compound; space group; functional; result
Y9Sc3Al4Te24; P21/m; ML-r2SCAN+rVV10; hole mass 0.73 m_e
CdZnZr2O6; P-3; ML-DFT (r2SCAN); hole mass 2.21 m_e
C14H10S5; P-1; ML-r2SCAN+rVV10; hole mass 4.8 m_e
WRbCsO2F4; Ama2; ML-DFT (r2SCAN); hole mass 10.8 m_e
ZnCa2S3; Pnma; ML-DFT (r2SCAN); hole mass 1.11 m_e
sodium orthoborate (Na3BO3); I41/acd; ML-DFT (r2SCAN); hole mass 9.0 m_e
RbPbSb; P63mc; ML-r2SCAN+rVV10; hole mass 0.308 m_e
Pr5CaSrC2Br9Cl2; C2; ML-HSE06 with spin-orbit coupling where it matters, averaged at 300 K, over all directions; mean hole mass in HSE06 4.9 mₑ
InCl4; C2/m; ML-r2SCAN+rVV10; hole mass 6.0 m_e
C12H8CdTc2O5; P-1; ML-r2SCAN+rVV10; hole mass 18.1 m_e
C18H14MnN8O4; P-1; ML-r2SCAN+rVV10; hole mass 19.0 m_e
Mg6SbNF6; Pm-3m; ML-DFT (r2SCAN); hole mass 0.95 m_e
Au2Rb2SeS; Amm2; ML-r2SCAN+rVV10; hole mass 1.01 m_e
C14Li16MgN2O6; P21/c; ML-r2SCAN+rVV10; hole mass 2.33 m_e
WNiSiO6; Pna21; ML-r2SCAN+U; hole mass 4.6 m_e
NbTi4TaTh14Hf6O53; P21/c; ML-DFT (r2SCAN); hole mass 3.05 m_e